| crystal | symmetry | functional | CBM effective mass [m0] |
|---|---|---|---|
| Zr3Ni4Bi4 | I-42m | ML-r²SCAN | 0.70 |
| beryllium silicon nitride | No. 26 | ML-HSE06 with spin-orbit coupling where it matters, over all directions | 0.47 |
| C$_{8}$H$_{16}$CuN$_{2}$S$_{5}$ | No. 2 | ML-r2SCAN+rVV10 | 15.7 |
| Rb4Tl2F9 | R3 | ML-r²SCAN | 1.91 |
| Cu$_{5}$O$_{10}$V$_{2}$ | No. 164 | ML-r2SCAN+U | 7.8 |
| CsNaPo | P4/nmm | ML-r2SCAN+rVV10 | 0.199 |
| AlMgN$_{3}$Sr$_{2}$ | No. 76 | ML-r²SCAN | 0.37 |
| LaO$_{8}$V$_{2}$Y | No. 44 | ML-r²SCAN | 2.01 |